LiTlBr4 (lithium thallium bromide) (space group P21/c, monoclinic) / ML-r2SCAN + SOC / conduction spin splitting: 0.0 meV